These calculated values have been blurred a little, so none is exact

formula, space group, system, theory, binding energy (positive if they attract) (O_Se(0) + Ta_W(-1) → O_Se–Ta_W(-1)) [eV]
2H-WSe2, P63/mmc, O on Se's site next to Ta on W's site, approximate HSE06, 0.31